| Compound | Space group | Method | Vibrational zero-point energy [meV per atom] |
|---|---|---|---|
| BaPr2S10Y2Zn3 | P1 | ML-DFT-r2SCAN | 33.9 |
| MgMnO6Sr3 | C2/m | ML-r2SCAN+U | 59.6 |
| O4SbY | C2/c | ML-DFT-r2SCAN | 69.1 |
| Ge5O16Si3 | P2/c | ML-DFT-r2SCAN | 92 |
| P5Th | P2_1/m | ML-DFT-r2SCAN | 47.4 |
| BLaO3 | Pm | ML-DFT-r2SCAN | 90 |
| C10Ca15Co5P3 | P2/c | ML-DFT-r2SCAN | 55.0 |
| GaPSi6 | R3m | ML-DFT-r2SCAN | 58.9 |
| Ag2Au4In6S3Te9 | P-1 | ML-r2SCAN+rVV10 | 21.1 |
| F6Fr2KNa | P-1 | ML-DFT-r2SCAN | 29.6 |
| F3Tl | Pnma | ML-DFT-r2SCAN | 43.8 |
| In4MnO13PWZn | P-1 | ML-r2SCAN+U | 69.0 |
| In2P4Sr3 | C2/c | ML-r2SCAN+rVV10 | 30.8 |
| Ce3PN5 | I-42d | ML-DFT-r2SCAN | 65.9 |
| GaMoN4 | I41md | ML-r2SCAN+U | 85 |
| Al2GeS | I-42d | ML-DFT-r2SCAN | 45.7 |
| CaS6Zn5 | C2/m | ML-DFT-r2SCAN | 34.6 |
| Cl2Hg3S2 | I2_13 | ML-r2SCAN+rVV10 | 26.1 |
| K2Ca3Mn6F20 | Pbcn | ML-r2SCAN+U | 43.1 |
| BiMg2ScO6 | R3 | ML-DFT-r2SCAN | 68.0 |
| FeNiO6Pt | P4_2nm | ML-DFT-r2SCAN | 70.9 |
| GeIrNaO6Ru | Pm | ML-r2SCAN+U | 71.5 |
| GaPd2 | Pnma | ML-DFT-r2SCAN | 26.2 |
| TaTh2 | I4/mcm | ML-DFT-r2SCAN | 15.6 |
| BCdGaO4 | Pccn | ML-DFT-r2SCAN | 87 |
| Ca3InN3 | Cmcm | ML-DFT-r2SCAN | 51.9 |
| Ba2Hf3O8 | C2/m | ML-DFT-r2SCAN | 57.5 |
| KLiNaRbTe2 | Cmcm | ML-r2SCAN+rVV10 | 23.3 |
| Cl6Li2SbTl | R-3 | ML-r2SCAN+rVV10 | 27.0 |
| BiCaCuO6Y | Pnma | ML-r2SCAN+U | 57.6 |
| S12SeSn8Te3 | Pm | ML-r2SCAN+rVV10 | 32.8 |
| Cu4CdMnSn2S8 | P-42m | ML-DFT-r2SCAN | 35.4 |